BaSrH4C (No. 122) | ML-r2SCAN meta-GGA | ion-clamped dielectric constant (r²SCAN) 4.38
Hf5Si3 on Si(001), with segregated Sr | ML-r²SCAN with HSE06 band edges (remark: this method failed a lab check) | Ec − EF at the interface 0.23 eV
CuBe2BS4 (No. 26) | ML-HSE06 hybrid DFT | high-frequency dielectric constant 5.67
Si5H8Cl4 (No. 20) | ML-r²SCAN+rVV10 | ΔHf -0.45 eV atom⁻¹
SrTe2O7 (P31), neutral O vacancy, O-rich | ML-r2SCAN meta-GGA | E_f 1.48 eV
CeThN2 (No. 11) | ML-DFT (PBEsol) | modulus of rigidity 77 GPa
Ta15Pd (Pmmm) | ML-r2SCAN meta-GGA | bare plasma frequency ωpl 5.29 eV
NbO(AsO4) (No. 62) | ML-DD-RSH-CAM with spin-orbit coupling | predicted VBM–CBM gap 5.98 eV
In3AlP4 (No. 121) | ML-r2SCAN meta-GGA | ion-clamped dielectric constant (r²SCAN) 8.9
Zr3Mn4In(11-20) surface (No. 166) | an ML model of the study of adsorption in HSE06+D4 (starting from r²SCAN+rVV10's structures) | HSE06-D4 Ead of S -3.43 eV
LaTa3NbIr3 (No. 166) | ML-r2SCAN meta-GGA | bare plasma frequency ωpl 3.45 eV
Zr2Ge (No. 42) | ML-r2SCAN meta-GGA | electrical resistivity at 300 K 28.7 uOhm cm
Ac4P3 (C2/m), (201) surface | ML-r²SCAN+rVV10 | E_surf 0.86 J/m²
Mg4Rh3 (I4/mmm) | ML-r2SCAN meta-GGA | bare plasma frequency ωpl 4.93 eV
TaOBr2 (C2/m) | ML-r²SCAN+rVV10 | isotopically pure average lattice thermal conductivity at 300 K (r2SCAN, BTE) 10.7 W m-1 K-1
lanthanum titanium trioxide (No. 146) | ML-r2SCAN meta-GGA | predicted VBM–CBM gap 0.19 eV
amorphous silicon lanthanum magnesium titanium oxide (La/(Si+La+Mg+Ti) = 0.12, Ti/(Si+La+Mg+Ti) = 0.06, Mg/(Si+La+Mg+Ti) = 0.05) | an ML model of a learned potential | ρ_mass 2.75 g/cm3
LuSi/CdZnTe2 (110) metal-semiconductor junction | ML-r²SCAN with HSE06 band edges (remark: this method failed a lab check) | Ec − EF at the interface 0.37 eV
monoclinic Ga2O3 (100)/TiO2 (110) [P4_2/mnm] heterojunction | ML-r²SCAN+rVV10 with HSE06 band edges | valence band offset ΔEv (positive if lower in the substrate) 0.00 eV
Zn2GeO3(0001) surface (No. 161) | ML-r2SCAN meta-GGA | VBM depth below vacuum 5.61 eV
NaAgCdS2 (No. 156) | ML-HSE06 hybrid DFT | predicted VBM–CBM gap 1.30 eV
YCu2/diamond (111) metal-semiconductor junction | ML-r²SCAN with HSE06 band edges (remark: this method failed a lab check) | Ec − EF at the interface 4.09 eV
KBe4V2Zn2Te9 (No. 63) | ML-HSE06 hybrid DFT | predicted VBM–CBM gap 0.32 eV
NaMn4W3Cs4O27 (No. 26) | ML-r2SCAN meta-GGA | modulus of rigidity 15.3 GPa
amorphous Sb64Al30Ta6 oxide | ML-HSE06 hybrid DFT (remark: a learned potential made the glass) | predicted E_gap (incl. tail states) 3.81 eV
gallium monoarsenide (No. 216), v_As, at the defect's most favorable μ limit | ML-r²SCAN with HSE06 band edges (remark: further charges may be stable) | defect formation energy at mid-gap 2.74 eV
monolayer SnSe on RhTe2 | ML-r²SCAN+rVV10 | ideal work of separation (unrelaxed) 0.43 J/m²
Ag2VO2(AsO4) (No. 2), Gd_Ag, at the defect's most favorable μ limit | ML-r²SCAN with HSE06 band edges (remark: further charges may be stable) | defect formation energy at mid-gap 1.19 eV
Dy2CuB8O16 (No. 14), T = 300 K | ML-r2SCAN meta-GGA | isotope-pure lattice thermal conductivity (LTC) 3.8 W m-1 K-1
Co2Cu2Hg4Te3Se11 (No. 121) | ML-r²SCAN+rVV10 | ΔHf -0.14 eV atom⁻¹
amorphous Sb–Te–Se–S (29 at.% Sb, 6 at.% Te, 28 at.% Se and 37 at.% S) | ML-r²SCAN+rVV10 (remark: a learned potential made the glass) | Young's modulus 19.5 GPa
In0.1875Ga0.8125P–In0.8125Al0.1875As0.75P0.25 heterointerface grown on In0.75Al0.25As(001) | ML-HSE06 with spin–orbit coupling (remark: this method failed a lab check) | conduction band offset ΔEc (positive if lower in the first layer) -0.17 eV